Values estimated by a neural network for materials that may not exist.

trigonal RaTmPuO₆ (P312) by ML-r2SCAN shifted to the HSE06 gap → ideal PCE at 0.5 μm absorber thickness (direct transitions only) 2.6 %
Zr4AuC2Si (P-6m2) by ML-r2SCAN → bare conduction-electron plasma energy E_p 3.36 eV
tetragonal KGaAg₂P₂Se₈ (P4̄2₁c) by ML-r2SCAN+SOC → energy separation of the spin-split valence bands 2.03 meV
orthorhombic Tc₄Si (Immm) by ML-r2SCAN → E 346 GPa
orthorhombic Sc₄Fe₂Cu₂Ge₂B₃ (P2₁2₁2₁) by ML-r2SCAN+rVV10 → total density of states (TDOS) at E_F 0.369 per eV per atom
Sc3RuIn5 (I-4) by ML-r2SCAN → absorption cross section per particle volume (C_abs/V) for a small sphere immersed in water, 400 to 700 nm 12.6 μm²/μm³
rhombohedral BaMgO₂ (R3̄c) by ML-r2SCAN → energy separation ΔE to the next valence band 0.008 eV
AlAsSb (Sb content 62.5%)/GaSb heterojunction, strained to In₀.₆₂₅Al₀.₃₇₅As (001) by ML-HSE06+SOC → estimated E_g(AlAs₀.₃₇₅Sb₀.₆₂₅) 1.44 eV